None of the values below was calculated or measured; each is a machine-learned estimate of what the named method would yield. Some random noise has been added.

Here the binding energy of the added interstitial for interstitial C trapped by a vacancy decorated with four B on adjacent substitutional sites in Si (remark: all defects neutral) is given by ML-HSE06 as 2.5 eV.
Note on the 1NN complex of the Hf vacancy with the C-on-O substitution in HfO2 (P21/c): binding energy (energy released when two neutral defects form a neutral pair) with ML-HSE06 is 6.5 eV.
The ML-HSE06 value of the pair dissociation energy (energy needed to split the neutral pair into isolated neutral defects) for a defect pair in SiGe (F-43m) with Fe substituting for Ge next to Zr at an interstitial site is about 2.3 eV.
The entry for the product of one Cu atom in an interstitial position falling into the B vacancy in bulk hexagonal BN records the ML-HSE06 neutral binding energy (referenced to the two isolated neutral defects, positive if pairing is favoured) as about 7.1 eV.
For the neutral binding energy (referenced to the two isolated neutral defects, positive if pairing is favoured) of a defect pair in SiGe, ordered as zinc blende (the real alloy is random) with Hf on the Ge sublattice next to substitutional Sb on the Ge site, ML-HSE06 yields 0.5 eV.
Note on one Al atom in an interstitial position sitting between the PdCoO2 (delafossite) film and the Si(111) surface (remark: an idealized interface): interface segregation energy with ML-r2SCAN is -3.5 eV.
